ML-DFT (r2SCAN) predicts that amorphous SiO2/HfO2 with an oxide layer of 75% Sr and 25% Pr (remark: a learned potential made the glass; this method failed a lab check; the HfO2 is largely crystalline) has a threshold shift of -1.053 V.

ML-r2SCAN+rVV10 predicts that rhombohedral Ba2NF (10-14)/monoclinic LaNbO4 (110) (remark: this method failed a lab check) has a work of separation of 1.23 J/m².

ML-r2SCAN+rVV10 gives KCaI3 [Cmcm] a mean electron mass of 0.79 electron masses.

ML-DFT (r2SCAN) predicts that the a-Al2O3/In3Pt interface (remark: a learned potential made the glass) has a unrelaxed work of separation of 0.49 J/m².

ML-r2SCAN+rVV10 predicts that Ru3P4 [Pnma] has an energy of formation of -0.60 eV per atom.

ML-DFT (r2SCAN) gives the (101) facet of YbAlB4 [Cmmm] a surface energy of 2.12 J/m².

ML-DFT (r2SCAN) gives a single Fe ↔ In site swap in Fe3InC [Pm-3m] (charge: 0) an energy to exchange two nearby atoms of 2.62 eV.

ML-hybrid DFT (HSE06) gives NaBeInF4 [P21/m] a predicted band gap of 3.67 eV.

ML-r2SCAN+rVV10 predicts that the (321) facet of VBO4 [I41/amd] has an ionization potential of 7.85 eV.

ML-HSE06+SOC predicts that Zn0.8125Cd0.1875S/ZnS0.5Se0.5 on InP(001) (remark: this method failed a lab check) has a hole barrier from the first layer into the second of -0.30 eV.

ML-DFT (r2SCAN) gives an amorphous SiO2/HfO2 gate stack with 50% B–50% Pr oxide dipole layer (remark: a learned potential made the glass; this method failed a lab check; the HfO2 is largely crystalline) a threshold shift of -0.423 V.

ML-r2SCAN+rVV10 predicts that Mg2Al2C2S [R-3m] has a hole mass of 0.98 m_e.

ML-DFT (r2SCAN) predicts that the V5Si3–O-terminated diamond (100) interface has an interface energy of -2.49 J/m².

ML-DFT (r2SCAN) gives the (010) surface of Er2SiAs [Cmcm] an adsorption energy of Cl by r2SCAN of -2.12 eV.

ML-r2SCAN+D3 gives amorphous Ge0.26Si0.16Se0.58 (remark: a learned potential made the glass) a formation energy of -0.25 eV/atom.

ML-DFT (r2SCAN) predicts that BiOF [P4/nmm] (remark: without LO-TO splitting) has a top optical phonon of 494 cm⁻¹.

ML-r2SCAN with HSE06 band edges gives La on Al's site in LiYAuAl [F-43m] (remark: further charges may be stable) a transition level above valence band (+1/0) of 0.05 eV.

ML-DFT (r2SCAN) predicts that the (10-11) facet of BaAg [P63/mmc] has a surface energy of 0.40 J/m².

ML-hybrid DFT (HSE06) predicts that an oxygen self-interstitial (O_i) in CdMoPuO6 [P-421m] (remark: further charges may be stable) has a transition level above valence band (+1/0) of 1.03 eV.

ML-r2SCAN+rVV10 with HSE06 band edges gives ML WSSe (S side down) supported on PdTe2 (remark: this method failed a lab check) an electron barrier of 0.77 eV.

ML-hybrid DFT (HSE06) predicts that a bismuth-site vacancy (V_Bi) in ScTl2Bi3O9 [P-4m2] (remark: further charges may be stable) has a transition level above valence band (+1/0) of 0.87 eV.

ML-r2SCAN+rVV10 gives Bi (0001) in contact with BaWO4 (101) (remark: this method failed a lab check) a work of separation of 0.24 J/m².

ML-DFT (r2SCAN) predicts that PdRuMoO6 [P1] has a bulk modulus of 145 GPa.

ML-DFT (r2SCAN) gives CaY4CuAlBi [Ima2] an energy of formation of -0.44 eV per atom.

ML-DFT (r2SCAN) predicts that the (112) surface of Cr2IrB6 [Cmcm] has a work function of 4.98 eV.

ML-DFT (r2SCAN) predicts that BaY3Ga2 [Pmc21] has a plasma frequency of 1.47 eV.

ML-hybrid DFT (HSE06) predicts that amorphous silicon yttrium oxynitride (Y/(Si+Y) = 0.32, N/(N+O) = 0.27) (remark: a learned potential made the glass) has a predicted gap with tail states of 4.63 eV.

ML-HSE06+SOC gives an In0.5Ga0.5As0.5P0.5/AlAs heterostructure on a (001) In0.25Ga0.75As substrate (remark: this method failed a lab check) a hole barrier from the first layer into the second of 0.31 eV.

ML-r2SCAN+rVV10 with HSE06 band edges predicts that Mo (110) in contact with KCl (001) has an electron barrier of 2.04 eV.

ML-r2SCAN+rVV10 predicts that the (11-20) facet of AgCdTeBr [P3m1] has an ionization potential of 5.72 eV.

ML-hybrid DFT (HSE06) gives the (010) facet of MgTeO3 [Cc] (from the bulk band edges) an ionization potential of 7.48 eV.

ML-r2SCAN+rVV10 predicts that Rb4GeIrI3 [P4/nmm] has a bulk modulus of 15.4 GPa.